hexagonal CeNiSn (P63/mmc), (11-20) face by an ML model of the study of adsorption in HSE06+D4 (starting from r2SCAN's structures) => ΔE_S* (HSE06+D4) -2.91 eV
non-crystalline GeTeSe (atomic ratio Ge:Te:Se = 30:8:62) by ML-r2SCAN+rVV10 (remark: a learned potential made the glass) => formation energy -0.16 eV per atom
triclinic Cu2WS4 (copper tungsten sulfide) (P-1), (010) face, from the bulk band edges by ML-HSE => ionisation energy 6.06 eV
orthorhombic La4PdO7 (Pmma) by ML-r²SCAN => predicted Eg 0.60 eV
P solute in Rh at 600 K by ML-r²SCAN => grain-boundary segregation free energy ΔG_seg -1.48 eV
orthorhombic YInMo3O12 (Pbcn), (001) face, from the bulk band edges by ML-r2SCAN+U => ionisation energy 9.06 eV
CuLa6Ir4 (Cmcm), neutral Ir vacancy, Ir-rich by ML-r²SCAN => E_form 1.37 eV
film of SrCO3(001) on CoSi(100) by ML-r2SCAN+rVV10 (remark: this method failed a lab check) => work per unit area to separate the interface into two free surfaces 0.78 J/m^2
amorphous Ni97Y3 oxide by ML-r2SCAN+rVV10 (remark: a learned potential made the glass) => Young's modulus E 105 GPa
Ia-3 Mg3P2(110) on Fd-3m Si(100), fit 2 by ML-r2SCAN+rVV10 with HSE06 band edges => Ev(Mg3P2) - Ev(Si) -1.18 eV
non-crystalline Si–Al–Sc–O–N (28.6 at.% Si, 6.6 at.% Al, 3.5 at.% Sc, 39.9 at.% O and 21.5 at.% N) by ML-r²SCAN (remark: a learned potential made the glass) => formation energy -2.27 eV per atom
Li8Bi24S35O5 (I-4) by ML-r²SCAN => shear modulus of elasticity 18.9 GPa
hexagonal CaAgSb (P63mc) by ML-r²SCAN => predicted Eg 0.13 eV
orthorhombic Sc2OSe2 (Immm), neutral missing Sc atom, under scandium-rich conditions by ML-r2SCAN+rVV10 => E_form 8.55 eV
triclinic C26H34N4 (P-1) by ML-GW (G0W0 from HSE06) => predicted Eg 4.77 eV
Co2VO5 (Pnnm) by ML-r2SCAN+U => K0 115 GPa
BaZn2P2 (I4/mmm), (101) surface, from the bulk band edges by ML-r²SCAN => ionisation energy 3.93 eV
orthorhombic Ba2CaBi2 (Cmc21), Te dopant on a Bi site by ML-HSE (remark: further charges may be stable) => (+/0) thermodynamic transition level above the valence band edge 1.37 eV
Sm15InV16O64 (I-4m2) by ML-r²SCAN => formation energy per atom -3.18 eV per atom
tetragonal RbAcF4 (P4/mmm) by ML-r2SCAN+U and HSE06 => ε∞ 2.17
Ge/Al0.125Ga0.875As0.375Sb0.625 on InP(001) by ML-HSE06 + SOC (remark: this method failed a lab check) => Ev(Ge) - Ev(Al0.125Ga0.875As0.375Sb0.625) 0.24 eV
trigonal TiV3In2C2 (P3m1) by ML-r²SCAN => electrical resistivity at 300 K 35.9 micro-ohm cm
orthorhombic Zr3AlO (Cmcm) by ML-r²SCAN => electrical resistivity at 300 K 39.4 micro-ohm cm
monoclinic Ca2SiO4 (dicalcium silicate) (P21/c), N dopant on an O site by ML-HSE (remark: further charges may be stable) => acceptor ionization energy (0/-) 2.59 eV
orthorhombic CdSnAsP (I212121), C dopant on an As site, at the chemical potential limit most favorable to the defect by ML-r2SCAN+rVV10 with HSE06 band edges (remark: further charges may be stable) => midgap formation energy 2.85 eV
monoclinic C16H18Cu4I4N6 (Pc) by ML-r²SCAN => electronic contribution to the dielectric constant from r2SCAN 3.77
monoclinic C11H9N5O (P21), Zr dopant on a H site by ML-HSE (remark: further charges may be stable) => acceptor ionization energy (0/-) 3.32 eV
2L-Zr2PTe2 by ML-r2SCAN+rVV10 (remark: this method failed a lab check) => energy per unit area required to separate the layers 0.361 J/m^2
monoclinic NiIn5 (P2/m), (001) face by ML-r2SCAN+rVV10 => electron work function 4.14 eV
trigonal Sc2CuGa3 (P3m1) by ML-r²SCAN => shear modulus of elasticity 68 GPa
triclinic AuCAs (P-1) by ML-r²SCAN => electrical resistivity at 300 K 20.7 micro-ohm cm
Zr2Rh/Si(111) by ML-r²SCAN => interfacial energy per unit area (γ_int) -0.66 J/m^2